Within ML-HSE06, NH4LiBeF4 (P21) is found to have a predicted bandgap of 9.36 eV.